Calculated results with some random noise added

We ran approximate HSE06 on an interstitial O atom and the Hf_Si substitutional defect on neighbouring sites in low quartz (SiO2) and found that its energy gain upon Hf_Si(0) + O_i(-1) → Hf_Si–O_i(-1) is 0.87 eV.
When N_Si bound to a nearest-neighbour Si vacancy in charge state +1 in 4H-SiC is calculated with approximate r2SCAN (remark: In r2SCAN a form with the empty site further from the guest, or the host further rearranged, lies up to 0.9 eV below the lowest compact form; In r2SCAN the search met a form with two or more host atoms on other elements' sites, 7.3 eV under the path's top; The program warned of excitonic_instability at the lowest form or on the highest hop, so an electronic state may not be the lowest; At the highest saddle the closed shell isn't the lowest electronic state), the rate-limiting migration barrier (within the (0 0 1) plane) is 6.2 eV.
When the C-on-Si substitution paired with one Ti atom in place of a host Si atom at nearest-neighbour distance in β-Si3N4 is calculated with approximate HSE06, the (0/-1) level measured from the valence band maximum is 3.12 eV.
When Ni migration by the interstitial mechanism in WS2 (space group P63/mmc) (bulk 2H, charge 0) is calculated with approximate r2SCAN, the rate-limiting migration barrier (within the (0 0 1) plane) is 1.41 eV.